Estimated by a model fitted to DFT

| Compound | Symmetry | System | Method | Result |
|---|---|---|---|---|
| m-ZrO2 | - | Mg_Zr-Nb_Zr pair | ML-predicted HSE06 | binding energy (attraction positive) for Mg_Zr(-2) + Nb_Zr(+1) → Mg_Zr–Nb_Zr(-1) 0.55 eV |
| zinc-blende ZnSe | - | first-neighbour pair formed by Lu at a site normally held by Zn and the Ge_Zn substitutional defect | ML-estimated HSE06 | neutral complex dissociation energy 0.24 eV |
| Hf0.5Zr0.5O2 in hafnia's polar orthorhombic form, with Hf and Zr in alternate (001) planes | - | Sr on Hf's site next to interstitial Cu | ML-predicted HSE06 | binding energy with the Fermi level at the conduction band's bottom 0.24 eV |
| bixbyite In2O3 | Ia-3 | complex of the Mg-on-In substitution and an extra Cl atom between lattice sites at nearest-neighbour separation | ML-predicted HSE06 | binding energy when E_F lies at the conduction band's bottom 0.92 eV |
| zinc-blende GaAs | F-43m | Hf_Ga-Nb_Ga pair | estimated HSE06 | binding energy evaluated at mid-gap 0.12 eV |
| 4H-SiC | - | Fe_i interstitial beside sulfur at a carbon site | surrogate HSE06 | charge-conserving binding energy for S_C(+1) + Fe_i(0) → S_C–Fe_i(+1) 0.36 eV |
| wurtzite ZnO | - | nearest-neighbour configuration of a vacant Zn site and one C atom in place of a host Zn atom | ML-estimated HSE06 | pair binding energy (C_Zn(+2) + v_Zn(-2) → C_Zn–v_Zn(0)) 2.7 eV |
| anatase TiO2 | - | C atom occupying a Ti site paired with a F atom occupying an O site | ML-predicted HSE06 | binding energy (positive if they attract) (Fermi level at the host's own trapped hole's level) 0.32 eV |
| bulk 2H-WSe2 | - | Mn_i-O_i complex | surrogate HSE06 | stabilization energy of the pair in Mn_i(+3) + O_i(0) → Mn_i–O_i(+3) 0.41 eV |
| CuAu-I ordered InGaAs2 | P-4m2 | silver in place of one gallium atom paired with interstitial fluorine, an ordered alloy | surrogate HSE06 | binding energy (positive if they attract) (Ag_Ga(-1) + F_i(-1) → Ag_Ga–F_i(-2)) 0.07 eV |
| α-Al2O3 | - | single C atom replacing O and the Al monovacancy on neighbouring sites | ML-estimated HSE06 | binding energy (positive if they attract) (C_O(+2) + v_Al(-3) → C_O–v_Al(-1)) 4.04 eV |
| wurtzite AlN | - | single As atom replacing N directly beside the P-on-Al substitution | estimated HSE06 | reaction energy gain for As_N(0) + P_Al(-2) → As_N–P_Al(-2) 1.49 eV |
| diamond-cubic Ge | - | single Li interstitial as a nearest neighbour of O occupying one Ge site | ML-estimated HSE06 | neutral binding energy 1.18 eV |
| monoclinic HfO2 | - | nearest-neighbor pair of an extra, interstitial F atom and an extra, interstitial Cu atom | estimated HSE06 | binding energy for Cu_i(+2) + F_i(-1) → Cu_i–F_i(+1) 0.86 eV |
| cubic BN | - | Br_N-O_N complex | ML-predicted HSE06 | binding energy of the complex formed via Br_N(0) + O_N(0) → Br_N–O_N(0) 1.28 eV |
| hafnon (HfSiO4) | - | substitutional Mg on the Si sublattice next to S at an O site | ML-predicted HSE06 | fixed-charge binding energy for Mg_Si(0) + S_O(+4) → Mg_Si–S_O(+4) 5.56 eV |
| bulk 2H-WS2 | - | Ag on W's site next to Mg on W's site | ML-estimated HSE06 | binding energy with the Fermi level at the valence band's top 1.22 eV |
| zinc-blende ZnTe | - | Ta on Zn's site next to interstitial Cu | ML-HSE06 | binding energy of the +2 complex -0.09 eV |
| wurtzite GaN | - | Zr on Ga's site next to interstitial Ga | surrogate HSE06 | binding energy with pair and constituents neutral 0.74 eV |
| β-Ga2O3 | C2/m | Si atom occupying a Ga site paired with a Li_i interstitial | ML-HSE06 | pair binding energy (Si_Ga(+1) + Li_i(+1) → Si_Ga–Li_i(+2)) -0.36 eV |
| alpha-SnO | - | single Cu atom replacing Sn and an extra F atom between lattice sites side by side | ML-estimated HSE06 | binding energy of the complex formed via Cu_Sn(-1) + F_i(-1) → Cu_Sn–F_i(-2) 0.01 eV |
| zinc-blende InP | - | nearest-neighbor pair of a Te_P substitution and an As atom occupying an In site | surrogate HSE06 | energy lowering upon pairing, As_In(0) + Te_P(+1) → As_In–Te_P(+1) 0.62 eV |
| quartz-type GeO2 | - | Se substituting for O with Hf at a site normally held by Ge as its nearest neighbour | estimated HSE06 | binding energy associated with Hf_Ge(0) + Se_O(0) → Hf_Ge–Se_O(0) -0.15 eV |
| cubic Sc2O3 | Ia-3 | nearest-neighbor pair of an O vacancy and Ge at a Sc site | surrogate HSE06 | binding energy associated with Ge_Sc(-1) + v_O(-1) → Ge_Sc–v_O(-2) 1.69 eV |